Learned estimates of DFT results for known or invented materials.

compound	space group	theory	plasma frequency [eV]
Hf₄ZnAl	C2/m, #12	ML-DFT-r2SCAN	3.46